Values estimated by a neural network (not calculations):

Compound & Space group & Case & Theory & Remark & Result \\
\hline
Hf₂Au/AlAs(110) & - & - & ML-r2SCAN with HSE06 band edges & this method failed a lab check & n-type barrier height 0.6 eV \\
K5AuSb2 & R-3m & - & ML-HSE06 & - & predicted band-gap energy 1.5 eV \\
monoclinic Li₆Cd₃CuIrO₁₀ & C2 & calculated at 300 K & ML-r2SCAN & - & isotopically pure κ_ph 2.3 W/m·K \\
monoclinic Cd₂Al₂CrSbO₈ & Cm & - & ML-r2SCAN+U & without LO-TO splitting & maximum zone-center phonon frequency (no LO-TO splitting) 800 cm⁻¹ \\
AlSb & C2/c & - & ML-r2SCAN and r2SCAN+rVV10 & - & static ε_r 12 \\
monoclinic NaAl₆In₃Te₂Se₉ & C2/c & - & ML-r2SCAN and r2SCAN+rVV10 & - & static ε_r 18 \\
rhombohedral lanthanum oxyfluoride & R3̄m & vacancy on the O sublattice & ML-r2SCAN with HSE06 band edges & further charges may be stable & charge-state transition level (+/0) referenced to the VBM 4.7 eV \\
tetragonal HfVCoSi & I4/mmm & - & ML-r2SCAN & - & G 87 GPa \\
film of AlInP₂(100) [zincblende (110)] on SnO₂(110) & - & - & ML-r2SCAN+rVV10 with HSE06 band edges & - & valence band offset ΔE_v (positive if lower in SnO₂) 2.4 eV \\
Hf2SeC & P63/mmc & (0001) surface & ML-r2SCAN & - & DFT-r2SCAN NH₃ adsorption energy -1.7 eV \\
orthorhombic Ce₃Y₉C₈N₄ & Pmm2 & - & ML-r2SCAN & - & G 72 GPa \\
a-TeO₂-Nb₂O₅-SiO₂-Ta₂O₅ (molar ratio 64.7:15.6:15.6:4.2) & - & - & ML-r2SCAN+rVV10 & a learned potential made the glass & mass density (ρ) 5.0 g/cm^3 \\
monoclinic CdSnAsP & Cc & - & ML-r2SCAN & - & static ε_r 15 \\
monoclinic NiBBi & Pc & (010) slab & ML-r2SCAN & - & WF 4.0 eV \\
film of NiCl₂(0001) on Dy₂O₃(110) & - & - & ML-r2SCAN+rVV10 with HSE06 band edges & 4f levels left out & valence band offset ΔE_v (positive if lower in Dy₂O₃) -1.9 eV \\
rhombohedral AlMoCl₆ & R3̄ & - & ML-r2SCAN+U & - & bulk elastic modulus 20 GPa \\